Approximate values from a learned model for materials that may not exist (not first-principles results)

Calculations on F5 Fe1 Ga1 [C2/m] with ML-hybrid DFT (HSE06) yield an electronic part of the relative permittivity (εel) of 2.21. With ML-r²SCAN and r²SCAN+rVV10, we obtain for Ga3 Ho1 O12 Sn2 Ti2 [P-1] an electronic part of the relative permittivity (εel) of 4.79. Calculations on Mg2Hg2As17H9Se23 [P1] with ML-DFT (r2SCAN) yield an electronic dielectric permittivity εel (r2SCAN meta-GGA) of 7.30. Calculations on As1 In1 Se2 Zn2 [P3m1] with ML-DFT (r2SCAN) yield an electronic dielectric permittivity εel (r2SCAN meta-GGA) of 7.99. Calculations on Cl1 Er1 Se1 [Pmmn] with ML-hybrid DFT (HSE06) yield an electronic part of the relative permittivity (εel) of 4.46. With ML-r²SCAN+U and HSE06, we obtain for Cl3 Cs1 Mn1 [Cm] an electronic part of the relative permittivity (εel) of 2.91. Calculations on Ge1 Na2 Ni1 O4 [Pc] with ML-r²SCAN+U and HSE06 yield an electronic part of the relative permittivity (εel) of 2.81. With ML-DFT (r2SCAN), we obtain for B5 Li1 O10 Sr2 [P21/m] an electronic part of the relative permittivity (εel) of 2.71.